Estimated by a model fitted to DFT

crystal; functional; remark; result
Mg(10-10) on W2C(010); surrogate r²SCAN+rVV10; -; separation work 3.21 J m⁻²
Pm-3m PrB6(111) on Immm Li2PdO2(001); surrogate r²SCAN+rVV10; this method failed a lab check: work of separation; separation work 0.81 J m⁻²
Ag(110) on Ag3PS4(010); surrogate r²SCAN+rVV10; this method failed a lab check: work of separation; separation work 1.02 J m⁻²
Ta4AlC3(0001) on Mo3Ge(100); surrogate r²SCAN+rVV10; -; separation work 4.43 J m⁻²
YGe(111) on Cu15Si4(110); surrogate r²SCAN+rVV10; -; separation work 2.61 J m⁻²
Ti2O(10-10) on CoAl2O4(111); surrogate r²SCAN+rVV10; this method failed a lab check: work of separation; separation work 3.34 J m⁻²
TmMg(110) on InTaO4(010); surrogate r²SCAN+rVV10; this method failed a lab check: work of separation; separation work 2.74 J m⁻²
NdCd(110) on TiAl(110); surrogate r²SCAN+rVV10; -; separation work 2.24 J m⁻²
Pt(001)/Si-terminated Ti3SiC2(0001) interface; surrogate r²SCAN+rVV10; this method has passed no lab check, and failed one on pairs that react; ideal work of separation (W_sep) 5.61 J m⁻²
fcc Co(111) on Al(110); surrogate r²SCAN+rVV10; -; separation work 3.26 J m⁻²
Mo2N(101) on TiIr3(100); surrogate r²SCAN+rVV10; -; separation work 5.76 J m⁻²
Ti(0001) on Ba4Ta2O9(0001); surrogate r²SCAN+rVV10; this method failed a lab check: work of separation; separation work 0.51 J m⁻²
BaPd(010) on TiSe2(0001); surrogate r²SCAN+rVV10; -; separation work 1.24 J m⁻²
Nb2B3(010) on ScB2(0001); surrogate r²SCAN+rVV10; -; separation work 5.49 J m⁻²
RuAs2(010) on NdAlO3(10-11); surrogate r²SCAN+rVV10; -; separation work 0.83 J m⁻²
AlAs(100) on Cu2ZnSnSe4(100); surrogate r²SCAN+rVV10; -; separation work 2.23 J m⁻²
MgTi2O5(001) on Ca2Sn(100); surrogate r²SCAN+rVV10; -; separation work 1.3 J m⁻²
Pm-3m ScPd3(110) on R-3c LaCuO3(10-14); surrogate r²SCAN+rVV10; -; separation work 3.75 J m⁻²
Ta(110)/β-silicon nitride-type Si3N4(10−10) interface; surrogate r²SCAN+rVV10; this method failed its lab check; ideal work of separation (W_sep) 3.43 J m⁻²
PaIr3(111) on BaCu2O2(100); surrogate r²SCAN+rVV10; this method failed a lab check: work of separation; separation work 2.15 J m⁻²
TmAu(110) on Ni3S2(01-12); surrogate r²SCAN+rVV10; -; separation work 2.9 J m⁻²
NbC(100) on WSi2(110); surrogate r²SCAN+rVV10; -; separation work 2.69 J m⁻²
P3121 Te(10-10) on F-43m ZnS(110); surrogate r²SCAN+rVV10; -; separation work 0.23 J m⁻²
α-W(111) on SmSF(001); surrogate r²SCAN+rVV10; this method failed a lab check: work of separation; separation work 2.15 J m⁻²
Ca(111)/MoN(0001) interface; surrogate r²SCAN+rVV10; this method has passed no lab check, and failed one on pairs that react; ideal work of separation (W_sep) 3.47 J m⁻²
AlTi4N3(0001) on AuI(001); surrogate r²SCAN+rVV10; this method failed a lab check: work of separation; separation work 2.1 J m⁻²
PtGe2(010) on InP(100); surrogate r²SCAN+rVV10; this method failed a lab check: work of separation; separation work 1.61 J m⁻²
Pd(111) on NaInSe2(11-20); surrogate r²SCAN+rVV10; this method failed a lab check: work of separation; separation work 1.71 J m⁻²
NdS2(010) on YSF(10-10); surrogate r²SCAN+rVV10; -; separation work 0.73 J m⁻²
Zr3Al3C5(0001) on Ni3Si(100); surrogate r²SCAN+rVV10; -; separation work 3.85 J m⁻²
AlSb(100) on OsSb2(110); surrogate r²SCAN+rVV10; -; separation work 1.17 J m⁻²
CoPt(100) on YCuS2(100); surrogate r²SCAN+rVV10; this method failed a lab check: work of separation; separation work 1.53 J m⁻²